To the reader: each result here is what a machine-learned model estimates the named functional would give, not a calculation or measurement. Some random noise has been added.

Surrogate DFT-HSE06 | C on As's site next to N on As's site in cubic BAs (F-43m) | binding energy Eb for neutral pair from neutral constituents (isolated defects minus complex) | 0.6 eV
For reference, the surrogate DFT-r2SCAN segregation energy for one Au atom in an interstitial position at the buried interface of PdSn3-covered silicon(110) (remark: an idealized interface) is -2.6 eV.
Surrogate DFT-HSE06 | Hf<sub>i</sub>-S<sub>O</sub> in monoclinic ZrO<sub>2</sub> | pairing energy (neutral pair from neutral constituents, positive if bound) | 0.55 eV
The table lists the surrogate DFT-r2SCAN interfacial dopant segregation energy for an interstitial Zr atom where tantalum digermanide meets silicon(110) (remark: an idealized interface) as -3.05 eV.
Note that the surrogate DFT-r2SCAN energy of segregation (dopant at the optimal interface site minus dopant in the semiconductor) for an interstitial Cu atom at the interface of SiGe(001) with an overlayer of palladium monotelluride (remark: an idealized interface) is about -1.67 eV.
If you need the energy of segregation (dopant at the optimal interface site minus dopant in the semiconductor) for the Ti interstitial sitting between the Y5Ge3 film and the germanium(111) surface (remark: an idealized interface), surrogate DFT-r2SCAN gives about -3.2 eV.
The table lists the surrogate DFT-HSE06 binding energy for neutral defects (positive = bound) for the magnesium-carbon pair (Mg_Si–C_Ge) in zinc-blende Si0.5Ge0.5 (ordered mixed crystal) as 1.5 eV.
With surrogate DFT-HSE06, the pair binding energy for neutral defects (positive means attraction) for a nearest-neighbor Be_Si–Li_Si pair in zinc-blende SiGe (an ordered alloy) is about 0.4 eV.
According to surrogate DFT-r2SCAN, the dopant segregation energy (best interface site relative to the semiconductor interior, negative if the interface is preferred) for one Ge atom in place of a host Si atom where HfZn2 meets silicon(001) (remark: an idealized interface) equals -0.01 eV.
